Estimates for ideal, clean interfaces

{"formula": "ZrO2-terminated cubic perovskite-type BaZrO3(001)–Zn(0001) interface", "xc": "ML-estimated r2SCAN+rVV10", "remark": "this method failed a lab check: a work of adhesion's change between two substrates", "work of separation [J/m²]": 0.74}
{"formula": "P4/mmm BaNb7O9(001) on Pm-3m MgPd(100)", "xc": "ML-estimated r2SCAN+rVV10", "work of separation [J/m²]": 1.42}
{"formula": "Fm-3m Al(100)/Cmcm LaRh(111) interface", "xc": "ML-estimated r2SCAN+rVV10", "work of separation [J/m²]": 2.53}
{"formula": "P63/mmc Dy(10-10)/I41/a BaWO4(001) interface", "xc": "ML-estimated r2SCAN+rVV10", "remark": "this method failed a lab check: work of separation", "work of separation [J/m²]": 1.31}
{"formula": "Cmcm AgCuS(010) on P-4m2 AlGaAs2(001) [zincblende (100)]", "xc": "ML-estimated r2SCAN+rVV10", "work of separation [J/m²]": 1.07}
{"formula": "F-43m ZnS(110)/I4/mmm Ba2ZrS4(001) interface", "xc": "ML-estimated r2SCAN+rVV10", "work of separation [J/m²]": 0.44}
{"formula": "P6/mmm TiB2(10-12)/Pm-3m CsAu(110) interface", "xc": "ML-estimated r2SCAN+rVV10", "remark": "this method failed a lab check: work of separation", "work of separation [J/m²]": 1.33}
{"formula": "Fd-3m Ge(111)/Fm-3m Rb2SnCl6(110) interface", "xc": "ML-estimated r2SCAN+rVV10", "work of separation [J/m²]": 0.52}
{"formula": "Fm-3m Pt(110)/Pm-3m BaSnO3(100) interface", "xc": "ML-estimated r2SCAN+rVV10", "remark": "this method failed a lab check: work of separation", "work of separation [J/m²]": 2.01}
{"formula": "rutile-type SnO2(101)–Nb(110) interface", "xc": "ML-estimated r2SCAN+rVV10", "remark": "this method failed a lab check: a work of adhesion's change between two substrates", "work of separation [J/m²]": 4.03}
{"formula": "Cmcm CaAg(001)/Pnma Sb2Se3(100) interface", "xc": "ML-estimated r2SCAN+rVV10", "remark": "this method failed a lab check: work of separation", "work of separation [J/m²]": 1.41}
{"formula": "Fm-3m HoTe(100)/Im-3m K(100) interface", "xc": "ML-estimated r2SCAN+rVV10", "work of separation [J/m²]": 0.41}
{"formula": "F-43m CdSe(100)/Pm-3m Na3OCl(100) interface", "xc": "ML-estimated r2SCAN+rVV10", "work of separation [J/m²]": 1.09}
{"formula": "Pbcn FeAl3Si2(110) on I4/mmm K2MgH4(001)", "xc": "ML-estimated r2SCAN+rVV10", "remark": "this method failed a lab check: work of separation", "work of separation [J/m²]": 0.68}
{"formula": "Fm-3m NaF(100)/Pbcn AlTaO4(010) interface", "xc": "ML-estimated r2SCAN+rVV10", "work of separation [J/m²]": 1.09}
{"formula": "scheelite-type BaWO4(101)–Ca(111) interface", "xc": "ML-estimated r2SCAN+rVV10", "remark": "this method failed a lab check: a work of adhesion's change between two substrates", "work of separation [J/m²]": 0.77}
{"formula": "P63/mmc Ru(0001)/R-3c ScBO3(10-11) interface", "xc": "ML-estimated r2SCAN+rVV10", "remark": "this method failed a lab check: work of separation", "work of separation [J/m²]": 0.82}
{"formula": "P-3m1 CaZn2P2(10-11) on I41/a CaMoO4(101)", "xc": "ML-estimated r2SCAN+rVV10", "work of separation [J/m²]": 0.67}
{"formula": "Fm-3m Al(111)/P63/mmc Hf3Al3C5(0001) interface", "xc": "ML-estimated r2SCAN+rVV10", "work of separation [J/m²]": 2.25}
{"formula": "P63/mmc Hf(10-11) on P63/mmc Ru(10-11)", "xc": "ML-estimated r2SCAN+rVV10", "work of separation [J/m²]": 5.64}
{"formula": "Cmc21 Ag5SbS4(010) on R-3 ZnSnF6(01-12)", "xc": "ML-estimated r2SCAN+rVV10", "work of separation [J/m²]": 0.4}
{"formula": "Pnma P2O5(100)/Fm-3m Rb2PtCl6(110) interface", "xc": "ML-estimated r2SCAN+rVV10", "work of separation [J/m²]": 0.17}
{"formula": "Pm-3m MgPd(111)/P63/mmc Ru(0001) interface", "xc": "ML-estimated r2SCAN+rVV10", "work of separation [J/m²]": 3.22}
{"formula": "P63/mmc Dy(0001) on Pm-3m Ni3Si(110)", "xc": "ML-estimated r2SCAN+rVV10", "work of separation [J/m²]": 4.25}